{"formula": "orthorhombic lanthanum orthoniobate (LaNbO4)", "sg": "Cmc21, #36", "case": "(010) surface plane, from the bulk band edges", "xc": "ML-HSE06", "ionisation energy [eV]": 7.34}
{"formula": "La8TaV7O32", "sg": "P-1", "xc": "ML-r2SCAN, quasi-harmonic to first order", "r²SCAN orientation-averaged coefficient of linear thermal expansion at room temperature [ppm/°C]": 7.8}